Estimates for ideal, clean interfaces

Task: estimate the ML-r2SCAN+rVV10 result for TiW(110) [bcc (110)] on a Mo2C(101) substrate.
Answer: work of interfacial separation 4.93 J m-2

Q: What does ML-r2SCAN+rVV10 give for Pb(100) on a Ta2C(0001) substrate?
A: The work of interfacial separation is 2.52 J m-2.

Q: What does ML-r2SCAN+rVV10 give for V3Sn(110) on a VTc(110) substrate?
A: The work of interfacial separation is 5.31 J m-2.

Task: estimate the ML-r2SCAN+rVV10 result for NiGe(001) on a PdTe2(0001) substrate.
Answer: work of interfacial separation 1.21 J m-2

Task: estimate the ML-r2SCAN+rVV10 result for Ima2 Ba2In2O5(100) on Pnma YCuS2(100).
Answer: work of interfacial separation 2 J m-2

Q: What does ML-r2SCAN+rVV10 give for V(100) on a PbTe(110) substrate (remark: this method failed a lab check: work of separation)?
A: The work of interfacial separation is 1.92 J m-2.

Task: estimate the ML-r2SCAN+rVV10 result for I4/mcm Zr2Ni(101) on I-42m Cu2HgGeS4(110) (remark: this method failed a lab check: work of separation).
Answer: work of interfacial separation 3.09 J m-2

Task: estimate the ML-r2SCAN+rVV10 result for YGa2(10-11) on an AgInS2(110) substrate (remark: this method failed a lab check: work of separation).
Answer: work of interfacial separation 1.48 J m-2

Task: estimate the ML-r2SCAN+rVV10 result for B6As(0001) on a MgO2H2(0001) substrate.
Answer: work of interfacial separation 0.37 J m-2

Task: estimate the ML-r2SCAN+rVV10 result for RuAl(110) deposited on corundum-type In2O3(11−20) (remark: this method failed a lab check: a work of adhesion's change between two substrates).
Answer: work of separation (WoS) 2.51 J m-2

Task: estimate the ML-r2SCAN+rVV10 result for Pm-3m NiAl(110) on Fd-3m NdPt2(110).
Answer: work of interfacial separation 3.11 J m-2

Q: What does ML-r2SCAN+rVV10 give for Ni3S2(10-11) on a TiAlN2(001) [rock salt (100)] substrate?
A: The work of interfacial separation is 2.24 J m-2.